A fitted model's guesses for known or invented materials (not calculations).

With ML-r²SCAN+rVV10 shifted to the HSE06 gap, we obtain for triclinic Cl₂H₁₈O₄P₂Si₆ (P1) a theoretical maximum power conversion efficiency of a 0.5 μm thick solar cell from direct absorption of 0 %. With ML-r²SCAN+U shifted to the HSE06 gap, we obtain for tetragonal As₃NiO₁₆PTe₃ (P4̄m2) a theoretical maximum power conversion efficiency of a 0.5 μm thick solar cell from direct absorption of 0 %. With ML-r²SCAN+rVV10 shifted to the HSE06 gap, we obtain for C10H8CdClN3O2 (P-1) a theoretical maximum power conversion efficiency of a 0.5 μm thick solar cell from direct absorption of 0 %. With ML-r²SCAN shifted to the HSE06 gap + spin-orbit coupling, we obtain for tetragonal CaClI₂K (P4/mmm) a theoretical maximum power conversion efficiency of a 0.5 μm thick solar cell from direct absorption of 0 %. Calculations on Ca2Si2As3P (C2) with ML-r²SCAN shifted to the HSE06 gap yield a theoretical maximum power conversion efficiency of a 0.5 μm thick solar cell from direct absorption of 11 %. With ML-r²SCAN+U shifted to the HSE06 gap, we obtain for monoclinic AsCuF₅ (C2/c) a theoretical maximum power conversion efficiency of a 0.5 μm thick solar cell from direct absorption of 0 %. With ML-r²SCAN+rVV10 shifted to the HSE06 gap, we obtain for monoclinic AsSbSr₂Zn (P2₁/m) a theoretical maximum power conversion efficiency of a 0.5 μm thick solar cell from direct absorption of 18 %. Calculations on Si2H14F4N2O2V (P-1) with ML-r²SCAN+U+rVV10 shifted to the HSE06 gap yield a theoretical maximum power conversion efficiency of a 0.5 μm thick solar cell from direct absorption of 0 %. With ML-r²SCAN+rVV10 shifted to the HSE06 gap, we obtain for cubic Cl₆Cs₂KTl (Fm3̄m) a theoretical maximum power conversion efficiency of a 0.5 μm thick solar cell from direct absorption of 0 %. Calculations on tetragonal Cs₅InK₄Se₁₄Sn (I4̄2d) with ML-r²SCAN+rVV10 shifted to the HSE06 gap yield a theoretical maximum power conversion efficiency of a 0.5 μm thick solar cell from direct absorption of 14 %. With ML-r²SCAN shifted to the HSE06 gap, we obtain for tetragonal CsH₅MgRb₂ (I4/mcm) a theoretical maximum power conversion efficiency of a 0.5 μm thick solar cell from direct absorption of 0 %. Calculations on orthorhombic BaCsNpO₅Sr (Immm) with ML-r²SCAN shifted to the HSE06 gap yield a theoretical maximum power conversion efficiency of a 0.5 μm thick solar cell from direct absorption of 1 %. Calculations on tetragonal Ag₂MnPb₂S₈Sn (I4̄2m) with ML-r²SCAN shifted to the HSE06 gap yield a theoretical maximum power conversion efficiency of a 0.5 μm thick solar cell from direct absorption of 26 %. With ML-r²SCAN shifted to the HSE06 gap, we obtain for monoclinic Li₂O₁₂P₄Zn (Cc) a theoretical maximum power conversion efficiency of a 0.5 μm thick solar cell from direct absorption of 0 %. Calculations on P16H12BO12 (P1) with ML-r²SCAN+rVV10 shifted to the HSE06 gap yield a theoretical maximum power conversion efficiency of a 0.5 μm thick solar cell from direct absorption of 12 %. Calculations on K2RuF6 (C2/m) with ML-r²SCAN shifted to the HSE06 gap yield a theoretical maximum power conversion efficiency of a 0.5 μm thick solar cell from direct absorption of 2 %. With ML-r²SCAN+rVV10 shifted to the HSE06 gap, we obtain for monoclinic C₁₄H₈Cl₂O₂ (P2/c) a theoretical maximum power conversion efficiency of a 0.5 μm thick solar cell from direct absorption of 2 %. With ML-r²SCAN+rVV10 shifted to the HSE06 gap, we obtain for C6H5Br3O (P-1) a theoretical maximum power conversion efficiency of a 0.5 μm thick solar cell from direct absorption of 0 %. Calculations on BaSr3O4 (Cmmm) with ML-r²SCAN shifted to the HSE06 gap yield a theoretical maximum power conversion efficiency of a 0.5 μm thick solar cell from direct absorption of 0 %. With ML-r²SCAN shifted to the HSE06 gap + spin-orbit coupling, we obtain for rhombohedral Ag₃F₁₄Li₃Pu₂ (R3m) a theoretical maximum power conversion efficiency of a 0.5 μm thick solar cell from direct absorption of 11 %. Calculations on Fr2KYF6 (Fm-3m) with ML-r²SCAN shifted to the HSE06 gap yield a theoretical maximum power conversion efficiency of a 0.5 μm thick solar cell from direct absorption of 0 %. Calculations on trigonal AgAsNb₂O₈ (P3̄m1) with ML-r²SCAN shifted to the HSE06 gap yield a theoretical maximum power conversion efficiency of a 0.5 μm thick solar cell from direct absorption of 0 %. With ML-r²SCAN+rVV10 shifted to the HSE06 gap, we obtain for monoclinic H₁₄C₁₁N₂ClO₃ (P2₁/c) a theoretical maximum power conversion efficiency of a 0.5 μm thick solar cell from direct absorption of 1 %. Calculations on hexagonal AlLa₃MgO₇ (P6₃) with ML-r²SCAN+U shifted to the HSE06 gap yield a theoretical maximum power conversion efficiency of a 0.5 μm thick solar cell from direct absorption of 0 %.